Values estimated by a neural network for real and hypothetical materials (not first-principles results):

crystal, space group, theory, remark, result
Cd2SnSiP4, I-4, ML-r²SCAN, without LO-TO splitting, top zone-centre optical mode 450 1/cm
TiBi7, "R-3m, rhombohedral", ML-PBEsol, -, estimated bandgap 0.00 eV
Ce4O4S3, "Pbam, orthorhombic", ML-r²SCAN, without LO-TO splitting, top zone-centre optical mode 525 1/cm
Nb6V2Mo3SO28, "Cmce, orthorhombic", ML-r2SCAN+U+rVV10, -, ΔEf -2.47 eV/atom